Calculated results with some random noise added

According to approximate DFT-HSE06, the indium-manganese pair (In_Ga–Mn_Ga) in wurtzite GaN has a binding energy for p-type limit, E_F = E_v (isolated defects minus complex) of 0.32 eV. According to approximate DFT-HSE06, interstitial C next to interstitial C in diamond cubic Si in Fd-3m has a binding energy for (C_i–C_i) (q = 0) from C_i (q = 0) + C_i (q = 0) (isolated defects minus complex) of 2.67 eV. According to approximate DFT-HSE06, the carbon-carbon pair (C_O–C_O) in quartz (O2Si) in P3221 (remark: C_O–C_O(-4) may not be converged) has a binding energy for n-type limit, E_F = E_c (isolated defects minus complex) of -2.5 eV. At the approximate DFT-HSE06 level, the lanthanum-sulfur pair (La_Hf–S_O) in monoclinic HfO2 (remark: a level of La_Hf–S_O may be missing) shows a binding energy for n-type limit, E_F = E_c (isolated defects minus complex) of 0.43 eV. At the approximate DFT-HSE06 level, the aluminum-gallium pair (Al_Hf–Ga_Hf) in HfO4Zr in Pc (ordered alloy) shows a binding energy for (Al_Hf–Ga_Hf) (q = -2) from Al_Hf (q = -1) + Ga_Hf (q = -1) (isolated defects minus complex) of -0.05 eV. According to approximate DFT-HSE06, the boron-magnesium pair (B_Si–Mg_Si) in beta-N4Si3 in P63/m has a binding energy for (B_Si–Mg_Si) (q = -2) from B_Si (q = -1) + Mg_Si (q = -1) (isolated defects minus complex) of 0.27 eV. At the approximate DFT-HSE06 level, substitutional fluorine on the carbon site neighboring substitutional vanadium on the silicon site in 4H-CSi (remark: F_C–vanadium_Si(+4) may not be converged) shows a binding energy for (F_C–vanadium_Si) (q = +4) from F_C (q = +3) + vanadium_Si (q = +1) (isolated defects minus complex) of 0.16 eV. According to approximate DFT-HSE06, Ca on Al's site next to Ga on Al's site in wurtzite AlN in P63mc has a binding energy for (Ca_Al–Ga_Al) (q = 0) from Ca_Al (q = 0) + Ga_Al (q = 0) (isolated defects minus complex) of 0.15 eV. At the approximate DFT-HSE06 level, the calcium-hafnium pair (Ca_La–Hf_Al) in rhombohedral perovskite AlLaO3 shows a binding energy for (Ca_La–Hf_Al) (q = +1) from Ca_La (q = 0) + Hf_Al (q = +1) (isolated defects minus complex) of 0.34 eV.